Surrogate-model predictions

Calculations on the tin–lutetium complex (Sn_Ga–Lu_Ga) in zincblende GaAs with ML-predicted HSE06 yield a binding energy of the complex (energy released on pairing) for Lu_Ga^{×} + Sn_Ga^{•} -> (Lu_Ga-Sn_Ga)^{•} of -0.02 eV.
Calculations on the nitrogen–molybdenum complex (N_C–Mo_C) in 4H-SiC with ML-HSE06 yield a binding energy of the complex (energy released on pairing) for neutral pair from neutral constituents of 0.78 eV.
With ML-estimated HSE06, we obtain for Al on Si's site next to Zn on Si's site in beta-Si3N4 in P63/m a binding energy of the complex (energy released on pairing) for Al_Si′ + Zn_Si^{×} -> (Al_Si-Zn_Si)′ of 0.36 eV.
With estimated HSE06, we obtain for the vacancy–hydrogen complex (Vac_Ge–H_Si) in zincblende Si0.5Ge0.5 (an ordered alloy) (remark: shallow levels aren't counted) a (2-/-) CTL above the VBM of 0.6 eV.
Calculations on the carbon–sodium complex (C_i–Na_Ga) in wurtzite GaN in No. 186 with ML-predicted HSE06 (remark: shallow levels aren't counted) yield a (+/2+) CTL above the VBM of 0.36 eV.
Calculations on the gallium–aluminum complex (Ga_C–Al_C) in diamond (C) with ML-predicted HSE06 (remark: shallow levels aren't counted) yield a (0/+) CTL above the VBM of 0.74 eV.
Calculations on the hydrogen–molybdenum complex (H_i–Mo_In) in cubic In2O3 with ML-predicted HSE06 yield a binding energy of the complex (energy released on pairing) for neutral pair from neutral constituents of -0.28 eV.
Calculations on the sodium–carbon complex (Na_Sr–C_O) in tetragonal SrTiO3 with surrogate HSE06 yield a binding energy of the complex (energy released on pairing) for Fermi level at the host's own trapped hole's level of 0.69 eV.
With ML-HSE06, we obtain for Al on Y's site next to interstitial Mn in cubic Y2O3 in Ia-3 a binding energy of the complex (energy released on pairing) for Al_Y^{×} + Mn_i^{•••} -> (Al_Y-Mn_i)^{•••} of 1.24 eV.
Calculations on N on O's site next to interstitial Cr in monoclinic ZrO2 in P21/c with ML-estimated HSE06 yield a binding energy of the complex (energy released on pairing) for N_O′ + Cr_i^{×} -> (N_O-Cr_i)′ of 0.28 eV.
With surrogate HSE06, we obtain for Al on Ga's site next to interstitial Li in InGaZnO4 in P2/m (an ordered alloy) a binding energy of the complex (energy released on pairing) for n-type limit, E_F = E_c of 0.02 eV.
With ML-predicted HSE06, we obtain for the phosphorus–lutetium complex (P_Si–Lu_Si) in α-quartz SiO2 in No. 154 a binding energy of the complex (energy released on pairing) for Lu_Si^{×} + P_Si^{•} -> (Lu_Si-P_Si)^{•} of 0.74 eV.
Calculations on Nb on Hf's site next to Si on O's site in monoclinic HfO2 in P21/c with ML-predicted HSE06 (remark: shallow levels aren't counted) yield a (-/+) CTL above the VBM of 3.02 eV.
Calculations on diffusion of silicon-site carbon via silicon vacancies in TiSi2 in No. 70 (C54) with estimated r2SCAN yield a migration barrier of 1.4 eV.
With ML-predicted HSE06, we obtain for the silicon–scandium complex (Si_Ti–Sc_Ti) in anatase TiO2 in No. 141 a binding energy of the complex (energy released on pairing) for E_F = E_v + E_g/2 of 0.07 eV.
Calculations on the tellurium–fluorine complex (Te_P–F_P) in zincblende GaP in No. 216 with ML-HSE06 (remark: shallow levels aren't counted) yield a (-/+) CTL above the VBM of 1.64 eV.
Calculations on diffusion of interstitial carbon in HfSiO4 in No. 141 (zircon-type, q=0) with surrogate r2SCAN yield a migration barrier of 1.67 eV.
With surrogate r2SCAN, we obtain for Se migration by the interstitial mechanism in YF3 in Pnma (orthorhombic, charge 0) a migration barrier of 0.63 eV.
Calculations on the niobium–lanthanum complex (Nb_Al–La_Al) in α-Al2O3 with ML-HSE06 yield a binding energy of the complex (energy released on pairing) for n-type limit, E_F = E_c of 0.73 eV.
With ML-HSE06, we obtain for O on N's site next to interstitial K in BN in F-43m a binding energy of the complex (energy released on pairing) for O_N^{×} + K_i^{•} -> (O_N-K_i)^{•} of 0.49 eV.
With ML-estimated HSE06, we obtain for the potassium–iron complex (K_i–Fe_Mg) in rocksalt MgO (remark: shallow levels aren't counted) a (2+/3+) CTL below the CBM of 6.39 eV.
With ML-estimated HSE06, we obtain for the lithium–phosphorus complex (Li_i–P_O) in ordered Hf0.5Zr0.5O2 in No. 7 (an ordered alloy) a binding energy of the complex (energy released on pairing) for P_O′ + Li_i′ -> (P_O-Li_i)′′ of 0.35 eV.
Calculations on a vacancy of Si next to interstitial N in diamond cubic Si in Fd-3m with ML-HSE06 (remark: shallow levels aren't counted) yield a (0/+) CTL above the VBM of 0.29 eV.
Calculations on the chromium–molybdenum complex (Cr_i–Mo_Ge) in α-quartz GeO2 in No. 152 with estimated HSE06 (remark: shallow levels aren't counted) yield a (-/0) CTL above the VBM of 5.34 eV.
With estimated HSE06, we obtain for Lu on Sn's site next to a vacancy of O in α-SnO in P4/nmm a binding energy of the complex (energy released on pairing) for neutral pair from neutral constituents of 0.5 eV.
With estimated HSE06, we obtain for the carbon–zinc complex (C_i–Zn_Mo) in 2H-MoS2 (remark: shallow levels aren't counted) a (0/+) CTL below the CBM of 1.3 eV.
With estimated HSE06, we obtain for Li on Ga's site next to interstitial Ni in CuAu-I ordered InGaAs2 in P-4m2 (an ordered alloy) a binding energy of the complex (energy released on pairing) for Li_Ga′ + Ni_i^{•} -> (Li_Ga-Ni_i)^{×} of 1.59 eV.
With ML-predicted HSE06, we obtain for interstitial H next to interstitial N in diamond-cubic Ge in Fd-3m a binding energy of the complex (energy released on pairing) for H_i^{•} + N_i′ -> (H_i-N_i)^{×} of 2.24 eV.
With ML-estimated r2SCAN, we obtain for diffusion of nickel-site iodine via nickel vacancies in Ni in No. 225 (fcc) a migration barrier of 1.33 eV.
With ML-HSE06, we obtain for the copper–lanthanum complex (Cu_i–La_Zn) in wurtzite ZnO a binding energy of the complex (energy released on pairing) for La_Zn^{•} + Cu_i^{•} -> (La_Zn-Cu_i)^{••} of -0.33 eV.
With ML-HSE06, we obtain for Al on W's site next to interstitial H in 2H-WSe2 in P63/mmc a binding energy of the complex (energy released on pairing) for Al_W′′′ + H_i^{•} -> (Al_W-H_i)′′ of 1.49 eV.
Calculations on the zinc–molybdenum complex (Zn_Ga–Mo_Ga) in beta-Ga2O3 with ML-predicted HSE06 yield a binding energy of the complex (energy released on pairing) for n-type limit, E_F = E_c of 0.05 eV.